compound & space group & system & functional & remark & result \\
\hline
rhombohedral CuGdO$_{2}$ (01$\bar{1}$2) surface & R$\bar{3}$m & from the bulk band edges & ML-HSE06 hybrid DFT & - & ionization energy 5.4 eV \\
La$_{0.5}$Y$_{0.5}$Al$_{0.5}$In$_{0.5}$O$_{3}$/KTaO$_{3}$ interface, coherently strained to (001)-oriented LaAl$_{0.5}$Y$_{0.5}$O$_{3}$ & - & - & an ML model of a dielectric-dependent hybrid with spin–orbit coupling & this method failed a lab check & VBM of La$_{0.5}$Y$_{0.5}$Al$_{0.5}$In$_{0.5}$O$_{3}$ relative to KTaO$_{3}$ -0.2 eV \\
As$_{0.61}$Si$_{0.39}$ glass & - & - & an ML model of a learned potential & - & volumetric mass density 4.0 g/cm3 \\
Cd$_{2}$SeTe (001) covered by TaAl$_{3}$ & - & - & ML-r²SCAN with HSE06 band edges & this method failed a lab check & n-type barrier height -0.1 eV \\
Y (0001) on SrO-terminated cubic perovskite-type SrTiO$_{3}$ (001) & - & - & ML-r²SCAN+rVV10 & this method failed a lab check & work of separation W$_{sep}$ 1.6 J/m^2 \\
triclinic Tl$_{4}$SiO$_{4}$ & P$\bar{1}$ & 300 K & ML-r2SCAN meta-GGA & - & lattice thermal conductivity without isotope scattering 0.6 W/mK \\
SiSe$_{2}$ (010)/InF$_{3}$ (01$\bar{1}$2) heterostructure & - & - & ML-r²SCAN+rVV10 with HSE06 band edges & - & VBM of SiSe$_{2}$ relative to InF$_{3}$ 4.5 eV \\
melt-quenched amorphous HfO$_2$–Nb$_2$O$_5$–MgO (80.4 mol% HfO$_2$, 8.7 mol% Nb$_2$O$_5$, 10.9 mol% MgO) & - & - & ML-r²SCAN with HSE06's shift & a learned potential made the glass; this method failed a lab check & predicted optical band gap (Tauc) 4.5 eV \\
tetragonal ScCa$_{2}$Ge$_{2}$ & P4/mbm & - & ML-r2SCAN meta-GGA & - & predicted E$_{g}$ 0.0 eV \\
amorphous SiO2/HfO2 with an oxide layer of Po, at 3.6×10¹⁴ cations/cm² & - & - & ML-r2SCAN meta-GGA & a learned potential made the glass; this method failed a lab check; the HfO2 is largely crystalline & ΔVt -0.84 V \\
triclinic Sr$_{3}$Te$_{2}$Se$_{3}$O$_{6}$ & P$\bar{1}$ & - & ML-r2SCAN meta-GGA & - & electron effective mass m* 0.8 m₀ \\
orthorhombic Rb$_{8}$Si$_{20}$Ru$_{7}$Rh$_{21}$W$_{12}$ & Pmma & - & ML-GGA-PBEsol & - & predicted E$_{g}$ 0.0 eV \\
a-Ti$_{0.6}$Sc$_{0.4}$S$_{1.31}$N$_{0.33}$ deposited on 4H-SiC & - & - & ML-r²SCAN with hybrid band edges & a learned potential made the glass; this method failed a lab check & CBM of Ti$_{0.6}$Sc$_{0.4}$S$_{1.31}$N$_{0.33}$ relative to 4H-SiC -0.2 eV \\
tetragonal SnPb$_{4}$Tl$_{4}$ & P$\bar{4}$n2 & - & ML-r²SCAN+rVV10 & - & bulk modulus K 35 GPa \\
InP (110) covered by Mg$_{2}$Er & - & - & ML-r²SCAN with HSE06 band edges & this method failed a lab check; 4f levels left out & n-type barrier height 0.1 eV \\
Sr3Al2O6 & I4/mmm & (101) surface, from the bulk band edges & ML-HSE06 hybrid DFT & - & ionization energy 5.1 eV \\